# Properties predicted by machine learning (not first-principles results)

RbTl4Cl5 [Immm], neutral Rb vacancy, Rb-rich by ML-r2SCAN+rVV10 → ΔEf 4.8 eV
amorphous Ge34S25Si24As17 by ML-HSE06 (remark: a learned potential made the glass) → predicted electronic gap not counting tail states 1.8 eV
Ag2ZnSnSe3S [Cm], interstitial H by ML-r2SCAN with HSE06 band edges (remark: further charges may be stable) → (+/0) level relative to the valence band maximum 0.8 eV
HfSc2Be6N6 [Amm2] by ML-HSE06 → predicted Eg 0.3 eV
tetragonal samarium niobate (SmNbO4) [I41/amd] by ML-r²SCAN → shear modulus 40 GPa
BaGe6 on InAlAs2(110) by ML-r2SCAN with HSE06 band edges (remark: this method failed a lab check) → Schottky barrier height for electrons 0.5 eV
triclinic Al2AuHf3Pd3Pt(101) [P1] by ML-r²SCAN → electron work function 4.3 eV
amorphous Si0.56B0.29Zr0.09Ca0.06O0.72N0.72 by ML-r²SCAN (remark: a learned potential made the glass) → static relative permittivity 7.5
NdHfTaO6 [P-31c] by ML-r²SCAN → static k value 22
amorphous Te58Sb26S16 by ML-r2SCAN+D3 (remark: a learned potential made the glass) → predicted electronic gap not counting tail states 1.0 eV
In0.25Al0.625Ga0.125N–Al0.125Ga0.875N heterointerface (substrate: Al0.8125Ga0.1875N(0001)) by ML-HSE06 + SOC (remark: this method failed a lab check) → valence band offset (In0.25Al0.625Ga0.125N relative to Al0.125Ga0.875N) 0.0 eV
1L-WSSe (S side down) contacted by graphite by ML-r2SCAN+rVV10 → ideal work of separation (unrelaxed) 0.3 J m-2